According to an ML model of a dielectric-dependent hybrid+SOC, β-Al0.5Ga1.5O3/β-Al1.25Ga0.75O3 on β-Al1.25In0.25Ga0.5O3(010) (remark: this method failed a lab check) has a conduction band step from β-Al₀.₅Ga₁.₅O₃ to β-Al₁.₂₅Ga₀.₇₅O₃ of 0.84 eV.

At the ML model of a dielectric-dependent hybrid+SOC level, the PbGe₀.₅Hf₀.₅O₃/CaSnO₃ heterojunction (substrate: LSAT(001)) (remark: this method failed a lab check) shows a conduction band step from PbHf₀.₅Ge₀.₅O₃ to CaSnO₃ of 0.62 eV.

According to an ML model of a dielectric-dependent hybrid+SOC, LaAl0.5Sc0.5O3/SrSnO3 on LaAl0.75Sc0.25O3(001) (remark: this method failed a lab check) has a conduction band step from LaAl₀.₅Sc₀.₅O₃ to SrSnO₃ of -2.29 eV.

At the ML model of a dielectric-dependent hybrid+SOC level, the NaSbO₃/CaTiO₃ heterojunction (substrate: Sr₀.₅Pb₀.₅HfO₃(001)) (remark: this method failed a lab check) shows a conduction band step from NaSbO₃ to CaTiO₃ of 1.54 eV.

At the ML model of a dielectric-dependent hybrid+SOC level, Ba0.5Pb0.5Zr0.5Sn0.5O3/KNbO3 on K0.5Ag0.5NbO3(001) (remark: this method failed a lab check) shows a conduction band step from Ba₀.₅Pb₀.₅Zr₀.₅Sn₀.₅O₃ to KNbO₃ of -1.80 eV.

According to an ML model of a dielectric-dependent hybrid+SOC, the SrZrO₃/SrSnO₃ heterojunction (substrate: PrScO₃(001)) (remark: this method failed a lab check) has a conduction band step from SrZrO₃ to SrSnO₃ of -1.74 eV.

According to an ML model of a dielectric-dependent hybrid+SOC, β-Al0.5In0.5GaO3/β-Al0.5Ga1.5O3 on β-Al0.5Ga1.5O3(−201) (remark: this method failed a lab check) has a conduction band step from β-Al₀.₅In₀.₅GaO₃ to β-Al₀.₅Ga₁.₅O₃ of 0.32 eV.

According to an ML model of a dielectric-dependent hybrid+SOC, the β-Al₀.₂₅In₀.₅Ga₁.₂₅O₃/β-Al₁.₂₅In₀.₂₅Ga₀.₅O₃ heterojunction (substrate: β-Al₀.₇₅In₀.₂₅GaO₃(001)) (remark: this method failed a lab check) has a conduction band step from β-Al₀.₂₅In₀.₅Ga₁.₂₅O₃ to β-Al₁.₂₅In₀.₂₅Ga₀.₅O₃ of 0.85 eV.

According to an ML model of a dielectric-dependent hybrid+SOC, the KNbO₃/AgSbO₃ heterojunction (substrate: Ba₀.₅Sr₀.₅Zr₀.₂₅Ti₀.₇₅O₃(001)) (remark: this method failed a lab check) has a conduction band step from KNbO₃ to AgSbO₃ of -1.42 eV.

According to an ML model of a dielectric-dependent hybrid+SOC, the Ag₀.₅K₀.₅NbO₃/SrSnO₃ heterojunction (substrate: Sr₀.₅Pb₀.₅SnO₃(001)) (remark: this method failed a lab check) has a conduction band step from K₀.₅Ag₀.₅NbO₃ to SrSnO₃ of 0.64 eV.

At the ML model of a dielectric-dependent hybrid+SOC level, BaTiO3/CaZrO3 on PbHfO3(001) (remark: this method failed a lab check) shows a conduction band step from BaTiO₃ to CaZrO₃ of 2.16 eV.

According to an ML model of a dielectric-dependent hybrid+SOC, the AgTaO₃/PbZrO₃ heterojunction (substrate: K₀.₅Ag₀.₅NbO₃(001)) (remark: this method failed a lab check) has a conduction band step from AgTaO₃ to PbZrO₃ of 0.29 eV.

At the ML model of a dielectric-dependent hybrid+SOC level, the Ca₀.₅Sr₀.₅TiO₃/SrTiO₃ heterojunction (substrate: CaZrO₃(001)) (remark: this method failed a lab check) shows a conduction band step from Sr₀.₅Ca₀.₅TiO₃ to SrTiO₃ of -0.06 eV.

At the ML model of a dielectric-dependent hybrid+SOC level, La0.5Bi0.5Al0.75Sc0.25O3/YSc0.5Lu0.5O3 on CaSnO3(001) (remark: this method failed a lab check) shows a conduction band step from La₀.₅Bi₀.₅Al₀.₇₅Sc₀.₂₅O₃ to YSc₀.₅Lu₀.₅O₃ of 2.60 eV.

At the ML model of a dielectric-dependent hybrid+SOC level, β-Ga2O3/β-Al1.5Ga0.5O3 on β-Al0.25In0.25Ga1.5O3(010) (remark: this method failed a lab check) shows a conduction band step from β-Ga₂O₃ to β-Al₁.₅Ga₀.₅O₃ of 1.42 eV.

According to an ML model of a dielectric-dependent hybrid+SOC, the β-Al₁.₂₅In₀.₅Ga₀.₂₅O₃/β-Ga₀.₇₅Al₁.₂₅O₃ heterojunction (substrate: β-Al₁.₅In₀.₅O₃(2̄01)) (remark: this method failed a lab check) has a conduction band step from β-Al₁.₂₅In₀.₅Ga₀.₂₅O₃ to β-Al₁.₂₅Ga₀.₇₅O₃ of 0.37 eV.

At the ML model of a dielectric-dependent hybrid+SOC level, the Bi₀.₅La₀.₅ScO₃/CaHfO₃ heterojunction (substrate: LaIn₀.₅Lu₀.₅O₃(001)) (remark: this method failed a lab check) shows a conduction band step from La₀.₅Bi₀.₅ScO₃ to CaHfO₃ of 1.66 eV.

At the ML model of a dielectric-dependent hybrid+SOC level, β-Ga2O3/β-Al1.5In0.5O3 on β-Al1.25Ga0.75O3(001) (remark: this method failed a lab check) shows a conduction band step from β-Ga₂O₃ to β-Al₁.₅In₀.₅O₃ of 0.75 eV.

At the ML model of a dielectric-dependent hybrid+SOC level, LaAl0.75Lu0.25O3/AgNbO3 on KTaO3(001) (remark: this method failed a lab check) shows a conduction band step from LaAl₀.₇₅Lu₀.₂₅O₃ to AgNbO₃ of -3.22 eV.

According to an ML model of a dielectric-dependent hybrid+SOC, β-Al0.75In0.5Ga0.75O3/β-Ga2O3 on β-Al0.25Ga1.75O3(001) (remark: this method failed a lab check) has a conduction band step from β-Al₀.₇₅In₀.₅Ga₀.₇₅O₃ to β-Ga₂O₃ of -0.01 eV.

At the ML model of a dielectric-dependent hybrid+SOC level, LaAlO3/LaAl0.75Sc0.25O3 on CaSnO3(001) (remark: this method failed a lab check) shows a conduction band step from LaAlO₃ to LaAl₀.₇₅Sc₀.₂₅O₃ of 0.50 eV.

According to an ML model of a dielectric-dependent hybrid+SOC, the LaScO₃/KZrO₃ heterojunction (substrate: SrTiO₃(001)) (remark: this method failed a lab check) has a conduction band step from LaScO₃ to KZrO₃ of -2.51 eV.

According to an ML model of a dielectric-dependent hybrid+SOC, the Na₀.₅K₀.₅TaO₃/LaSc₀.₇₅Al₀.₂₅O₃ heterojunction (substrate: BaSnO₃(001)) (remark: this method failed a lab check) has a conduction band step from K₀.₅Na₀.₅TaO₃ to LaAl₀.₂₅Sc₀.₇₅O₃ of 2.42 eV.

According to an ML model of a dielectric-dependent hybrid+SOC, Y0.5Bi0.5ScO3/CaSnO3 on Sr0.5Pb0.5Sn0.5Ti0.5O3(001) (remark: this method failed a lab check) has a conduction band step from Y₀.₅Bi₀.₅ScO₃ to CaSnO₃ of -1.07 eV.

At the ML model of a dielectric-dependent hybrid+SOC level, the β-Ga₂O₃/β-In₀.₅Al₁.₅O₃ heterojunction (substrate: β-Al₀.₇₅In₀.₂₅GaO₃(2̄01)) (remark: this method failed a lab check) shows a conduction band step from β-Ga₂O₃ to β-Al₁.₅In₀.₅O₃ of 1.02 eV.

According to an ML model of a dielectric-dependent hybrid+SOC, the β-Ga₂O₃/β-Ga₀.₇₅Al₁.₂₅O₃ heterojunction (substrate: β-AlGaO₃(2̄01)) (remark: this method failed a lab check) has a conduction band step from β-Ga₂O₃ to β-Al₁.₂₅Ga₀.₇₅O₃ of 1.09 eV.

At the ML model of a dielectric-dependent hybrid+SOC level, the β-Ga₀.₇₅Al₁.₂₅O₃/β-Ga₂O₃ heterojunction (substrate: β-Al₀.₂₅Ga₁.₇₅O₃(010)) (remark: this method failed a lab check) shows a conduction band step from β-Al₁.₂₅Ga₀.₇₅O₃ to β-Ga₂O₃ of -1.31 eV.

At the ML model of a dielectric-dependent hybrid+SOC level, the AgNbO₃/LaSc₀.₇₅Al₀.₂₅O₃ heterojunction (substrate: SrTiO₃(001)) (remark: this method failed a lab check) shows a conduction band step from AgNbO₃ to LaAl₀.₂₅Sc₀.₇₅O₃ of 3.27 eV.

At the ML model of a dielectric-dependent hybrid+SOC level, the PbTiO₃/AgNbO₃ heterojunction (substrate: KNbO₃(001)) (remark: this method failed a lab check) shows a conduction band step from PbTiO₃ to AgNbO₃ of -0.44 eV.

At the ML model of a dielectric-dependent hybrid+SOC level, the Sr₀.₅Pb₀.₅Zr₀.₇₅Hf₀.₂₅O₃/KNb₀.₅Ta₀.₅O₃ heterojunction (substrate: BaSn₀.₇₅Ge₀.₂₅O₃(001)) (remark: this method failed a lab check) shows a conduction band step from Sr₀.₅Pb₀.₅Zr₀.₇₅Hf₀.₂₅O₃ to KTa₀.₅Nb₀.₅O₃ of -1.79 eV.

According to an ML model of a dielectric-dependent hybrid+SOC, β-In0.5Ga1.5O3/β-Ga2O3 on β-Ga2O3(010) (remark: this method failed a lab check) has a conduction band step from β-In₀.₅Ga₁.₅O₃ to β-Ga₂O₃ of 0.50 eV.

At the ML model of a dielectric-dependent hybrid+SOC level, LaScO3/LaAl0.5Sc0.5O3 on LaGa0.25In0.75O3(001) (remark: this method failed a lab check) shows a conduction band step from LaScO₃ to LaAl₀.₅Sc₀.₅O₃ of 0.03 eV.